Estimates, from a fitted model

For each compound: ML-estimated band gap [eV]; ML-estimated volume per atom [Å³ per atom]; ML-estimated melting point T_m [K]; ML-estimated Debye temperature Θ_D [K]; ML-estimated thermal conductivity [W/(cm K)]
Ga2Ru0.85Co0.15 0.47 14.52 1351 397 0.0381
H2Be4B4O11 7.7 8.59 1078 709 0.060
Ba0.85La0.15FeO2.833 1.8 13.15 1693 428 0.0279
LaF2 2.2 16.81 1637 312 0.138
Ga4HgAs4Te 0.75 24.6 1180 255 0.0266
Cs2NaSm0.92Sb0.08I6 3.0 45.9 908 112 0.00394
MnMg2Rb4S6 2.5 28.4 1143 214 0.0101
Rb0.75Cs0.25ScSe2O6 5.0 16.72 1169 285 0.0153
Ce2Ni5O8F2 2.3 11.22 1736 444 0.0461
Sn3NaCs3Se8 2.1 34.4 880 133 0.00428
YN5Si3 4.6 11.35 2078 735 0.091
PbSnAl2Se6 1.7 27.0 1061 188 0.0067
Ba3Sb3ClS10 2.1 27.6 1030 203 0.0071
Pt3ZrCs2S6 1.5 25.7 1318 163 0.0156
FCr0.05V0.95 1.7 11.99 1478 411 0.0473
Pb0.81Ge0.19Se 0.29 27.9 1136 169 0.0083
Ca3Ge0.44OSi0.56 0.8 21.2 1842 446 0.0141
BiH2Br 1.8 20.7 368 125 0.0147
Ca0.999Eu0.001MgSi2Se6 2.7 24.8 1107 236 0.0137
Er2Fe2GeO8 2.3 11.83 1748 465 0.0335
Li2CS3 3.9 19.72 690 267 0.0237
V2C2O9 2.6 12.51 729 385 0.0438
Li2Ca3(SO3)4 5.7 13.65 989 392 0.0201
Ga0.9Sb1.1Te0.15 0.61 29.1 858 246 0.0426